Surrogate-model predictions

[surrogate HSE06] alpha-quartz SiO2, Sr-on-Si substitution next to a B-on-Si substitution (SrSi–BSi) (remark: shallow levels aren't counted): transition level above valence band (+2/+1) = 0.15 eV
[estimated HSE06] 3C-SiC, migration of the In_C–V_C pair, neutral charge state: migration barrier = 6.75 eV
[estimated HSE06] corundum (Al2O3), H at an interstitial site next to an In-on-Al substitution (H_i–In_Al) (remark: shallow levels aren't counted): transition level below conduction band (+1/-1) = 2.83 eV
[ML-predicted HSE06] α-GaN, Hf-on-Ga substitution next to a F-on-N substitution (HfGa–FN) (remark: shallow levels aren't counted): transition level above valence band (+3/+1) = 1.89 eV
[ML-predicted HSE06] BN in F-43m, no. 216, Zr-on-B substitution next to a Si-on-B substitution (ZrB–SiB) (remark: shallow levels aren't counted): transition level below conduction band (+2/+1) = 2.07 eV
[ML-predicted HSE06] monoclinic ZrO2 in P21/c, Lu on Zr's site next to interstitial H: binding energy (positive if they attract) (between neutral defects) = 4.86 eV
[ML-HSE06] HfO2 in Pca21, no. 29, Cr at an interstitial site next to a Sr-on-Hf substitution (Cr_i–Sr_Hf): binding energy (positive if they attract) (between neutral defects) = 5.7 eV
[ML-predicted HSE06] zincblende GaAs in F-43m, no. 216, Sb-on-Ga substitution next to a Ca-on-Ga substitution (SbGa–CaGa): binding energy (positive if they attract) (Ca_Ga(-1) + Sb_Ga(+2) → Ca_Ga–Sb_Ga(+1)) = 0.54 eV